ML-DFT (r2SCAN) predicts that the (111) surface of RaZnP2O7 (space group P-1) has an ionization energy of 6.6 eV.
ML-r²SCAN+rVV10 gives amorphous Zr30Hf30Sn28Si12 oxide (remark: a learned potential made the glass) a formation energy of -3.0 eV/atom.
ML-r²SCAN+rVV10 with HSE06 band edges predicts that LaMg3 (111) on top of trigonal Si3N4 (10-10) (remark: this method failed a lab check) has an electron barrier of 3.4 eV.
ML-DFT (r2SCAN) predicts that VLi7As4 (space group P4_2/nmc) has a bulk modulus of 40 GPa.
ML-HSE06 + SOC predicts that the junction between In0.4375Ga0.5625P0.3125Sb0.6875 and Al0.6875Ga0.3125As0.3125Sb0.6875 (substrate: InP(001)) (remark: this method failed a lab check) has an electron barrier from the first layer into the second of 0.4 eV.
ML-HSE06 + SOC predicts that AlAs0.1875Sb0.8125/AlSb on InAs(001) (remark: this method failed a lab check) has an electron barrier from the first layer into the second of 0.1 eV.
ML-DFT (r2SCAN) gives a neutral O vacancy in SrAlTaO5 (space group C2/c) (O-rich) a formation energy of 6.6 eV.
ML-r²SCAN with HSE06's shift gives amorphous Si57Mg35Zr8 oxide (remark: a learned potential made the glass; this method failed a lab check) a predicted Tauc gap of 5.8 eV.
ML-r²SCAN with HSE06 band edges gives the point defect C_As in ordered Ca5In1.5Ga0.5As6 (space group Fddd) (remark: further charges may be stable) a transition level above valence band (0/-1) of 0.2 eV.
ML-DFT (r2SCAN) gives Ga2Mn3TiC2 (space group P3m1) a plasma frequency of 2.4 eV.
ML-DFT (r2SCAN) gives the (101) ordered GaAs0.5P0.5 surface (space group P-4m2) a surface energy of 1.0 J/m².
ML-r²SCAN+rVV10 predicts that LaTaO4 (001) with an AlInP2 (100) [zincblende (110)] overlayer, lattice match 2 (remark: this method failed a lab check) has a work of separation of 1.2 J/m².
ML-DFT (r2SCAN) predicts that the TiP/O-terminated diamond (111) interface has an interface energy of -5.3 J/m².
an ML model of the study of adsorption in HSE06 (starting from r²SCAN's structures) gives the (100) surface of Nb3Ni2Si3 (space group Amm2) an adsorption energy of CO by HSE06 of -2.3 eV.
ML-DFT (r2SCAN) gives Rh2MoNi4Co25 (space group P6_3/mmc) (remark: without LO-TO splitting) a highest zone-center phonon of 319 cm⁻¹.
ML-hybrid DFT (HSE06) predicts that the point defect Sb_O in URb2Si4O12 (space group P-1) (remark: further charges may be stable) has a transition level above valence band (+1/0) of 2.8 eV.